monolayer WSe2 on VS2 / ML-r2SCAN+rVV10 with HSE06 band edges (remark: this method failed a lab check) / electron barrier: 1.7 eV